Surrogate-model predictions

Bi2Se3O10(100) with a MgTe(11-20) overlayer was studied in surrogate r2SCAN+rVV10, where its work of interfacial separation equals 0.53 J/m2.

Within surrogate r2SCAN+rVV10, NaCl(100) with a cubic CdSe(100) overlayer is found to have a work of interfacial separation of 0.26 J/m2.

NbTe4(100) with a SrHg(111) overlayer was studied in surrogate r2SCAN+rVV10, where its work of interfacial separation equals 1.81 J/m2.

Cmcm LaRh(111) on Fm-3m Co2MnSi(110) was studied in surrogate r2SCAN+rVV10, where its work of interfacial separation equals 2.71 J/m2.

Within surrogate r2SCAN+rVV10, Pnma SrCaGe(001) on F-43m CuI(111)B is found to have a work of interfacial separation of 0.89 J/m2.

Within surrogate r2SCAN+rVV10, Pm-3n W(100) on I4/mmm Ca4As2O(001) (remark: this method failed a lab check: work of separation) is found to have a work of interfacial separation of 1.85 J/m2.

the CuPd(110)–TiC(001) (rock salt type) interface was studied in surrogate r2SCAN+rVV10 (remark: this method has passed no lab check, and failed one on pairs that react), where its work of separation (WoS) equals 2.67 J/m2.

Within surrogate r2SCAN+rVV10, LaH2(111) with a Cd(0001) overlayer is found to have a work of interfacial separation of 1.22 J/m2.

In(110) with a Nb5N6(10-10) overlayer was studied in surrogate r2SCAN+rVV10, where its work of interfacial separation equals 2.12 J/m2.

I-4 ZnIn2Te4(100) on I4/mmm K2UO4(001) was studied in surrogate r2SCAN+rVV10, where its work of interfacial separation equals 0.24 J/m2.

the Rh(111)–MoN(0001) (δ-MoN type) interface was studied in surrogate r2SCAN+rVV10 (remark: this method has passed no lab check, and failed one on pairs that react), where its work of separation (WoS) equals 3.53 J/m2.

CuInS2(101) with a NiGe(101) overlayer was studied in surrogate r2SCAN+rVV10 (remark: this method failed a lab check: work of separation), where its work of interfacial separation equals 1.37 J/m2.

Within surrogate r2SCAN+rVV10, NiSi(001) with a Cu3Al(021) overlayer is found to have a work of interfacial separation of 2.81 J/m2.

Within surrogate r2SCAN+rVV10, Bi2Ru2O7(111) with a Pd2Si(10-10) overlayer is found to have a work of interfacial separation of 2.33 J/m2.

Within surrogate r2SCAN+rVV10, TiAl3(112) with a Zr9S2(101) overlayer is found to have a work of interfacial separation of 2.9 J/m2.

AgScO2(0001) with a ZnO(0001)B overlayer was studied in surrogate r2SCAN+rVV10, where its work of interfacial separation equals 2.19 J/m2.